Estimated by a model fitted to DFT

{"compound": "rutile GeO2", "system": "C on O's site next to La on Ge's site", "method": "estimated HSE06", "reaction energy gain for C_O(+6) + La_Ge(-1) → C_O–La_Ge(+5) [eV]": 4.37}